Estimated by a model fitted to DFT

Formula  Theory  Remark  Work of interfacial separation [J/m^2]
Fm-3m HoS(100) on Pnma Ir2Si(100)  surrogate r2SCAN+rVV10  -  2.96
C2/m Nb2Se(001) on P212121 Ag2SiO3(001)  surrogate r2SCAN+rVV10  this method failed a lab check: work of separation  1.43
trigonal SrZn₂P₂(0001) covered by fcc Cu(110)  surrogate r2SCAN+rVV10  this method failed a lab check: work of separation  2.2
tetragonal Nb₃Si(100) covered by hexagonal FeSn(202̄1)  surrogate r2SCAN+rVV10  -  2.87